Mg3CdS4 (space group P-3, trigonal) | ML-r2SCAN+rVV10 and r2SCAN | Fröhlich coupling constant α for electrons: 1.01